Machine-learning estimates for materials that may not exist (not calculations)

At the ML-r2SCAN with HSE06 band edges level, a F_O center in Na2HgO2 in I4/mmm, No. 139 (remark: further charges may be stable) shows an acceptor level (0/-) above E_v of 2.27 eV.
At the ML-r2SCAN with HSE06 band edges level, Na vacancy in NaCoO2 in R-3m (remark: further charges may be stable) shows an acceptor level (0/-) above E_v of 0.87 eV.
According to ML-r2SCAN with HSE06 band edges, U vacancy in Li4UO5 in I4/m (remark: further charges may be stable) has an acceptor level (0/-) above E_v of 1.91 eV.
At the ML-DFT-HSE06 level, a V_Mg center in ordered Mg0.75Hg0.25Te in I-42m, No. 121 (remark: further charges may be stable) shows an acceptor level (0/-) above E_v of 0.85 eV.
At the ML-DFT-HSE06 level, a Pd_Mg center in Mg3Al8Ge3N14 in I-42m, No. 121 (remark: further charges may be stable) shows an acceptor level (0/-) above E_v of 2.75 eV.
According to ML-r2SCAN with HSE06 band edges, an As_Ge center in AgGeSbO5 in C2/c, No. 15 (remark: further charges may be stable) has an acceptor level (0/-) above E_v of 2.27 eV.
According to ML-DFT-HSE06, a Se_i center in NiLu2Se4 in Fd-3m, No. 227 (remark: further charges may be stable) has an acceptor level (0/-) above E_v of 1.24 eV.
According to ML-r2SCAN with HSE06 band edges, a V_Li center in LiH9C5O2 in P2_1/c, No. 14 (remark: further charges may be stable) has an acceptor level (0/-) above E_v of 2.51 eV.
At the ML-DFT-HSE06 level, a Zn_Ga center in ordered Ga0.5Al0.5Sb in I-42d, No. 122 (remark: further charges may be stable) shows an acceptor level (0/-) above E_v of 0.00 eV.
At the ML-r2SCAN with HSE06 band edges level, a V_O center in Ba6Be2B3AsO16 in C2, No. 5 (remark: further charges may be stable) shows an acceptor level (0/-) above E_v of 3.14 eV.
According to ML-r2SCAN with HSE06 band edges, an Al_Hf center in BaHf(BiO3)2 in R-3c, No. 167 (remark: further charges may be stable) has an acceptor level (0/-) above E_v of 1.02 eV.
At the ML-DFT-HSE06 level, a Zn_Y center in Y2O3 (yttrium oxide) in Ia-3, No. 206 (remark: further charges may be stable) shows an acceptor level (0/-) above E_v of 0.99 eV.
According to ML-r2SCAN+rVV10 with HSE06 band edges, Se on P's site in BaP3 in C2/m (remark: further charges may be stable) has an acceptor level (0/-) above E_v of 0.96 eV.
According to ML-r2SCAN with HSE06 band edges, a V_B center in B (boron) in R-3m, No. 166 (remark: further charges may be stable) has an acceptor level (0/-) above E_v of 0.64 eV.
At the ML-DFT-HSE06 level, N on O's site in Sn7SiO16 in Immm (remark: further charges may be stable) shows an acceptor level (0/-) above E_v of 2.32 eV.
At the ML-DFT-HSE06 level, a Mg_Sc center in ordered Sc0.125Al0.875N in Cm, No. 8 (remark: further charges may be stable) shows an acceptor level (0/-) above E_v of 0.83 eV.
At the ML-DD-RSH-CAM level, Cl on S's site in P2TeS6 in R3 (remark: further charges may be stable) shows an acceptor level (0/-) above E_v of 1.41 eV.
According to ML-DD-RSH-CAM, a N_O center in CaZrV2O8 in I-4m2, No. 119 (remark: further charges may be stable) has an acceptor level (0/-) above E_v of 3.00 eV.
At the ML-DFT-HSE06 level, a N_O center in BaAu2O4 in I4_1/a, No. 88 (remark: further charges may be stable) shows an acceptor level (0/-) above E_v of 2.44 eV.
At the ML-r2SCAN with HSE06 band edges level, interstitial Mg in MgTe in P63mc (remark: further charges may be stable) shows an acceptor level (0/-) above E_v of 3.17 eV.
At the ML-DFT-HSE06 level, a V_Cd center in Mg2CdHgSe4 in I-42m, No. 121 (remark: further charges may be stable) shows an acceptor level (0/-) above E_v of 0.94 eV.
At the ML-r2SCAN+rVV10 with HSE06 band edges level, N on Se's site in Sn3TeSe2 in P3m1 (remark: further charges may be stable) shows an acceptor level (0/-) above E_v of 0.00 eV.
At the ML-r2SCAN+rVV10 with HSE06 band edges level, a Mg_Ga center in Ag2GaAlSe4 in I-4, No. 82 (remark: further charges may be stable) shows an acceptor level (0/-) above E_v of 0.09 eV.
According to ML-DFT-HSE06, S on Cd's site in ZnCd3S4 in P-43m (remark: further charges may be stable) has an acceptor level (0/-) above E_v of 1.79 eV.
At the ML-r2SCAN with HSE06 band edges level, a H_i center in Sr2VO4F in P2_1/c, No. 14 (remark: further charges may be stable) shows an acceptor level (0/-) above E_v of 4.76 eV.
According to ML-DFT-HSE06, Li vacancy in LiNO3 in R3c (remark: further charges may be stable) has an acceptor level (0/-) above E_v of 1.02 eV.
According to ML-DFT-HSE06, a Ni_Mg center in BaMgF4 (barium magnesium fluoride) in Cmc2_1, No. 36 (remark: further charges may be stable) has an acceptor level (0/-) above E_v of 7.11 eV.
According to ML-DFT-HSE06, a V_Ba center in BaMg2Sb2 in Pnma, No. 62 (remark: further charges may be stable) has an acceptor level (0/-) above E_v of 0.01 eV.
According to ML-r2SCAN with HSE06 band edges, a V_O center in NaCaYMoO6 in P2_1, No. 4 (remark: further charges may be stable) has an acceptor level (0/-) above E_v of 3.87 eV.
According to ML-DFT-HSE06, an Al_Si center in benitoite-type BaSnSi3O9 (remark: further charges may be stable) has an acceptor level (0/-) above E_v of 1.10 eV.
At the ML-r2SCAN+rVV10 with HSE06 band edges level, P on S's site in CdInAsS in R3m (remark: further charges may be stable) shows an acceptor level (0/-) above E_v of 0.00 eV.
At the ML-DFT-HSE06 level, a Br_S center in CdS2 in Pa-3, No. 205 (remark: further charges may be stable) shows an acceptor level (0/-) above E_v of 0.61 eV.